Estimated by a model fitted to DFT

surrogate HSE06 gives V<sub>O</sub>-As<sub>O</sub> in Cu<sub>2</sub>O [Pn-3m, #224] a complex binding energy (Fermi energy at mid-gap, energy released on pairing) of 0.3 eV.
estimated HSE06 gives O<sub>i</sub>-Zn<sub>Al</sub> in wurtzite AlN [P6<sub>3</sub>mc, #186] a complex binding energy (Zn<sub>Al</sub><sup>0</sup> + O<sub>i</sub><sup>+1</sup> ⇌ (Zn<sub>Al</sub>–O<sub>i</sub>)<sup>+1</sup>, energy released on pairing) of 0.66 eV.